Learned estimates of DFT results for materials that may not exist (not first-principles results):

| crystal | space group | system | method | remark | result |
|---|---|---|---|---|---|
| C2/m NbSb2(001) contact to C2/c SrSiO3(11-1) | - | - | ML-r²SCAN+rVV10 with HSE06 band edges | this method failed a lab check | electron barrier 1.5 eV |
| Co2RuSn | Fm-3m | (111)-oriented surface | ML-DFT (r2SCAN) | - | surface energy 1.7 J/m² |
| Pm-3m YZn(110) contact to Fm-3m NaBr(100), lattice match 3 | - | - | ML-r²SCAN+rVV10 with HSE06 band edges | this method failed a lab check | electron barrier 0.9 eV |
| CaO(001) with an Al(001) overlayer | - | - | ML-r²SCAN+rVV10 | this method failed a lab check | work of separation 0.9 J/m² |
| MgTi4TcN4 | Fmm2 | (113)-oriented surface | ML-DFT (r2SCAN) | - | work function 3.4 eV |
| BiVO3 | R3c | - | ML-r²SCAN+U | - | formation energy -2.0 eV per atom |
| Fm-3m YP(100) on Pbca PdSe2(001) | - | - | ML-r²SCAN+rVV10 | this method failed a lab check | work of separation 0.6 J/m² |
| TiZr metallic glass (atomic ratio Ti:Zr = 51:49) | - | - | ML-DFT (r2SCAN) | a learned potential made the glass; the modulus is about 15% above a fully relaxed glass's | Young's modulus 71 GPa |
| LiZn2BO4 | Pc | - | ML-DFT (r2SCAN) | - | predicted band gap 3.5 eV |
| BaTiO3 | I4/mcm | (100)-oriented surface, from the bulk band edges | ML-hybrid DFT (HSE06) | - | ionization potential 6.9 eV |
| CsGeAsCl6 | P312 | - | ML-r²SCAN+rVV10 | - | hole mass 20 m_e |
| Ca3Pd4 | R-3 | (4-3-11)-oriented surface | ML-DFT (r2SCAN) | - | work function 3.1 eV |
| Na4Mg12Zn7In3 | P3m1 | (01-11) surface | ML-DFT (r2SCAN) | - | surface energy 0.6 J/m² |
| Mg5BaS6 | C2/m | - | ML-DD-RSH-CAM with spin-orbit coupling | - | predicted band gap 3.9 eV |
| K2MgI2Br2 | I4/mmm | - | ML-DFT (r2SCAN) | - | mean lattice thermal conductivity with one isotope of each element at 300 K by the Boltzmann equation in r2SCAN 0.8 W/(m K) |
| interface between MoIr3 and GaAs(001) | - | - | ML-DFT (r2SCAN) | - | interface energy 1.4 J/m² |